Machine-learning estimates, not calculations

C (Fd-3m), Sn on C's site next to interstitial Mn by surrogate DFT-HSE06 (remark: shallow levels aren't counted) -> E(0/−1) - E_VBM 4.87 eV
c-BN, sodium on the boron site paired with molybdenum on the boron site by surrogate DFT-HSE06 (remark: shallow levels aren't counted) -> E(−1/−2) - E_VBM 5.08 eV
HfZrO4 (Pc), Fe on Zr's site next to a vacancy of O, an ordered alloy by surrogate DFT-HSE06 (remark: shallow levels aren't counted) -> E(+3/+2) - E_VBM 0.46 eV
wurtzite ZnO (P63mc), N on O's site next to interstitial K by ML-DFT-HSE06 (remark: shallow levels aren't counted) -> E(+4/+1) - E_VBM 0.09 eV
zinc blende Si0.5Ge0.5 (F-43m), sodium on the silicon site paired with magnesium on the silicon site, chemically ordered alloy by estimated DFT-HSE06 (remark: shallow levels aren't counted) -> E(−1/−2) - E_VBM 0.52 eV
AlN, antimony on the aluminum site paired with arsenic on the nitrogen site by ML-DFT-HSE06 (remark: shallow levels aren't counted) -> E(+1/0) - E_VBM 3.55 eV
zinc-blende GaP (F-43m), C on P's site next to interstitial Co by ML-estimated DFT-HSE06 (remark: shallow levels aren't counted) -> E(0/−1) - E_VBM 2.18 eV
alpha-quartz GeO2 (P3_121), hafnium on the germanium site paired with gallium on the germanium site by ML-estimated DFT-HSE06 (remark: shallow levels aren't counted) -> E(0/−1) - E_VBM 1.62 eV
4H-SiC (P6_3mc), sulfur on the carbon site paired with magnesium on the silicon site by surrogate DFT-HSE06 (remark: shallow levels aren't counted) -> E(+1/0) - E_VBM 0.34 eV
monoclinic HfO2, scandium on the hafnium site paired with nitrogen on the oxygen site by estimated DFT-HSE06 (remark: shallow levels aren't counted) -> E(+3/+2) - E_VBM 1.5 eV
α-quartz SiO2 (P3221), B on Si's site next to interstitial Cu by surrogate DFT-HSE06 (remark: shallow levels aren't counted) -> E(+1/0) - E_VBM 2.74 eV
anatase (TiO2), vacant oxygen site paired with arsenic on the oxygen site by surrogate DFT-HSE06 (remark: shallow levels aren't counted) -> E(+7/+3) - E_VBM 2.2 eV
corundum (Al2O3), nitrogen interstitial paired with zirconium on the aluminum site by surrogate DFT-HSE06 (remark: shallow levels aren't counted) -> E(0/−1) - E_VBM 6.71 eV
GaN, yttrium on the gallium site paired with iron on the gallium site by ML-DFT-HSE06 (remark: shallow levels aren't counted) -> E(0/−1) - E_VBM 2.7 eV
rhombohedral AlLaO3, tungsten on the lanthanum site paired with nitrogen on the oxygen site by surrogate DFT-HSE06 (remark: shallow levels aren't counted) -> E(+4/+2) - E_VBM 1.04 eV
rutile SnO2 (P4_2/mnm), carbon interstitial paired with yttrium on the tin site by ML-estimated DFT-HSE06 (remark: shallow levels aren't counted) -> E(+3/+1) - E_VBM 2.36 eV
Si, substitutional titanium paired with substitutional nitrogen by ML-estimated DFT-HSE06 (remark: shallow levels aren't counted) -> E(+1/0) - E_VBM 0.43 eV
ZnTe, sodium on the zinc site paired with fluorine on the tellurium site by estimated DFT-HSE06 (remark: shallow levels aren't counted) -> E(0/−2) - E_VBM 1.87 eV
2H-MoS2 (P63/mmc), Al on Mo's site next to interstitial Li by surrogate DFT-HSE06 (remark: shallow levels aren't counted) -> E(−1/−2) - E_VBM 0.54 eV
CuAu-I ordered In0.5Ga0.5As (P-4m2), tantalum on the gallium site paired with silicon on the gallium site, chemically ordered alloy by ML-DFT-HSE06 (remark: shallow levels aren't counted) -> E(+3/+2) - E_VBM 0.13 eV
AlAs, copper interstitial paired with phosphorus on the aluminum site by ML-predicted DFT-HSE06 (remark: shallow levels aren't counted) -> E(+3/+1) - E_VBM 0.53 eV
bromellite (BeO), zinc on the beryllium site paired with tantalum on the beryllium site by estimated DFT-HSE06 (remark: shallow levels aren't counted) -> E(−3/−4) - E_VBM 9.36 eV
bixbyite In2O3, sulfur on the oxygen site paired with germanium on the indium site by ML-estimated DFT-HSE06 (remark: shallow levels aren't counted) -> E(+3/+1) - E_VBM 1.32 eV
beta-Ga2O3 (C2/m), tantalum on the gallium site paired with silicon on the gallium site by estimated DFT-HSE06 (remark: shallow levels aren't counted) -> E(+3/+2) - E_VBM 3.09 eV
monoclinic ZrO2 (P2_1/c), vacant zirconium site paired with lutetium on the zirconium site by ML-DFT-HSE06 (remark: shallow levels aren't counted) -> E(−1/−3) - E_VBM 2.16 eV
ZnSe, gallium on the zinc site paired with fluorine on the selenium site by estimated DFT-HSE06 (remark: shallow levels aren't counted) -> E(+2/0) - E_VBM 1.61 eV
cubic Y2O3 (Ia-3), La on Y's site next to interstitial Cl by ML-predicted DFT-HSE06 (remark: shallow levels aren't counted) -> E(+1/0) - E_VBM 2.02 eV
cubic Sc2O3 (Ia-3), Ag on Sc's site next to Sn on Sc's site by ML-DFT-HSE06 (remark: shallow levels aren't counted) -> E(+2/+1) - E_VBM 0.33 eV
GaSb, magnesium on the gallium site paired with a gallium-on-antimony antisite by ML-DFT-HSE06 (remark: shallow levels aren't counted) -> E(−1/−2) - E_VBM 0.56 eV
CdTe, beryllium interstitial paired with carbon on the cadmium site by ML-predicted DFT-HSE06 (remark: shallow levels aren't counted) -> E(+2/+1) - E_VBM 1.21 eV